Rough figures, taken from calculations and perturbed at random

Calculations on O on N's site next to S on N's site in wurtzite AlN (P63mc) with approximate hybrid DFT (HSE06) (remark: at or just beyond a band edge in HSE06) yield an E(1−/0) - E_VBM of 5.76 eV.
Calculations on N migration by the interstitial mechanism in HfO2 (P21/c) (monoclinic, charge +3) with approximate DFT (r2SCAN) yield a (1 0 0) in-plane migration barrier of 1.85 eV.
Calculations on the V_Si-C_Si complex in 4H-silicon carbide with approximate hybrid DFT (HSE06) (remark: C_Si–v_Si(+1) can rearrange into a lower defect; C_Si–v_Si can rearrange into a lower defect; v_Si can rearrange into a lower defect) yield a complex binding energy for (C_Si–V_Si)¹⁺ from C_Si⁰ + V_Si⁰ + h⁺ (positive means attraction) of 0.51 eV.
With approximate hybrid DFT (HSE06), we obtain for the V_O-Ca_Al complex in sapphire (aluminum oxide) a complex binding energy for (Ca_Al–V_O)¹⁻ from Ca_Al¹⁻ + V_O⁰ (positive means attraction) of 0.54 eV.
Calculations on the S_O-C_Si complex in α-quartz silicon dioxide (P3₂21, no. 154) with approximate hybrid DFT (HSE06) (remark: C_Si–S_O can rearrange into a lower defect) yield a complex binding energy for Fermi level in the middle of the gap (positive means attraction) of 0.86 eV.